# Predictions of a model fitted to DFT for known or invented materials (not simulated directly)

* Na4WSe4S (110) surface in P2_1, from the bulk band edges: ML-DFT (r2SCAN) ionization energy 5.10 eV
* SrGa2O4 in P21, Sr migration by the interstitial mechanism, charge: 2, path: the easiest: ML-HSE06 on a learned potential's paths migration barrier 0.78 eV
* MgGa2SiAs4 in Pmn2_1: ML-r2SCAN+rVV10 formation energy -0.40 eV per atom
* B2Sn2O7 in Pnma: ML-DFT (PBEsol) electronic permittivity 3.83
* In2O3–Bi2O3 glass (72 mol% In2O3, 28 mol% Bi2O3): ML-r2SCAN+rVV10 (remark: a learned potential made the glass) formation energy -1.65 eV/atom
* Y4Ge3Ir7Pt3 in Pmmn: ML-DFT (r2SCAN) plasma frequency 2.62 eV
* MgP2 in P4_32_12, point defect V(P), growth conditions most conducive to defect formation: ML-r2SCAN with HSE06 band edges (remark: further charges may be stable) formation energy with Fermi level in mid gap 2.26 eV
* NaCuMgO4 in P2/m: ML-r2SCAN+U formation energy -1.44 eV per atom
* Ca2MgAl4 in Cmmm, (010) surface: ML-DFT (PBEsol) surface energy 0.72 J/m²
* interface between Ti (0001) and Li2CO3 (001) (zabuyelite type): ML-r2SCAN+rVV10 with HSE06 band edges electron barrier 2.30 eV
* amorphous SiO2–Ru3Tl interface: ML-DFT (r2SCAN) (remark: a learned potential made the glass; this method failed a lab check) effective work function 4.05 eV
* Mg4Cr2TcO7 (20-21) surface in P-31m: ML-DFT (r2SCAN) work function 3.19 eV
* YAsO4 in I4_1/amd, point defect As(Y): ML-r2SCAN with HSE06 band edges (remark: further charges may be stable) transition level above valence band (+1/0) 1.07 eV
* W in Im-3m, dilute Pd dopant: ML-DFT (r2SCAN) heat of solution from its element 1.48 eV
* Th5O9 in P1: ML-hybrid DFT (HSE06) predicted band gap 1.40 eV
* MoSe2 monolayer on a Mo (110) electrode: ML-r2SCAN+rVV10 unrelaxed work of separation 1.56 J/m²
* P2Te2Se in R-3m: ML-HSE06+D3 (remark: without LO-TO splitting) highest zone-center phonon 314 cm⁻¹
* Mg3Si6O in P21: ML-hybrid DFT (HSE06) predicted band gap 1.03 eV
* NbCo2Ga on AlGaSb2 (110): ML-r2SCAN with HSE06 band edges (remark: this method failed a lab check) electron barrier 0.33 eV
* BaAuGa2Sn in Imm2: ML-DFT (r2SCAN) plasma frequency 4.61 eV
* Pm-3m SrTiO3 (110) with an I4/mmm Na2HgO2 (001) overlayer, coincidence cell 2: ML-r2SCAN+rVV10 with HSE06 band edges valence offset (film less substrate) 1.48 eV
* Zn3BeS4 in P2_1, T/K = 300: ML-DFT (r2SCAN) isotopically pure lattice thermal conductivity 16.4 W/(m K)
* Er4SnSbTe2 in P2/m: ML-r2SCAN+rVV10 plasma frequency 3.77 eV
* ScRhAl (011) surface in Pnma: ML-DFT (r2SCAN) surface energy 1.63 J/m²